Task: estimate the ML-r2SCAN shifted to the HSE06 gap result for NbO₁₂P₃Ta (R3c, no. 161).
Answer: Abbe number 12.6

Task: estimate the ML-r2SCAN+U shifted to the HSE06 gap result for Cr₂O₆Rb₃V (C2/m, no. 12).
Answer: Abbe number 23.1

Q: What does ML-r2SCAN+U shifted to the HSE06 gap give for MnO₆Pr₂Ti (P2₁/c, no. 14)?
A: The Abbe number is 18.5.

Q: What does ML-r2SCAN shifted to the HSE06 gap give for sodium zinc fluoride (NaZnF₃) (Cmcm, no. 63)?
A: The Abbe number is 94.